CuF3Na (C2/c, No. 15)
functional: ML-DFT (r2SCAN)
remark: without LO-TO splitting
highest zone-center phonon: 519 cm-1

AlMo2V2 (I-43m, No. 217)
functional: ML-DFT (r2SCAN)
shear modulus: 79 GPa

AsGeKSe6 (Imma, No. 74)
functional: ML-hybrid DFT (HSE06)
estimated band gap: 0.57 eV

R-3m Bi2Te2S(0001) on P63/mmc La(0001)
functional: ML-r2SCAN+rVV10
remark: this method failed a lab check
work of separation: 1.79 J/m²

Au2O5TcZr (Pnma, No. 62)
functional: ML-r2SCAN+rVV10
estimated band gap: 0.57 eV

MgTiO3 (R3c), Nb on Ti's site
functional: ML-r2SCAN with HSE06 band edges
remark: further charges may be stable
transition level above valence band (+1/0): 4.38 eV

AlHfN2 (P4/mmm, No. 123)
functional: ML-DFT-PBEsol
resistivity at 300 K: 14.3 μΩ cm

tetragonal Si3Ge(112) [diamond structure (110)]/monoclinic Al2O3(100) stack
functional: ML-r2SCAN+rVV10 with HSE06 band edges
valence offset (film less substrate): 3.47 eV

CaMo3Se4 (P-1, No. 2), Se on the Mo site
functional: ML-r2SCAN+rVV10 with HSE06 band edges
remark: further charges may be stable
transition level above valence band (0/-1): 0.88 eV

C2MgSc2 (0001) (P-3m1, No. 164)
functional: ML-RPBE
adsorption energy of C by RPBE: 2.76 eV

AlSbTe (001) (Pnma, No. 62)
functional: ML-DFT (r2SCAN)
ionization potential: 5.21 eV

Bi4Cs3K (P2_12_12_1, No. 19)
functional: ML-hybrid DFT (HSE06)
estimated band gap: 0.82 eV

GdPb3Se6Tl (11-20) (R3, No. 146), from the bulk band edges
functional: ML-hybrid DFT (HSE06)
ionization potential: 5.04 eV

MgSc2Ti (P4/mmm, No. 123)
functional: ML-DFT (r2SCAN)
estimated band gap: 0.00 eV

Fe(110) on top of Sr-terminated cubic perovskite-type SrVO3(001)
functional: ML-r2SCAN+rVV10
remark: this method failed a lab check
work of separation: 1.31 J/m²

amorphous Ta86C14 oxide
functional: ML-r2SCAN with HSE06's shift
remark: a learned potential made the glass; this method failed a lab check
estimated Tauc gap: 4.66 eV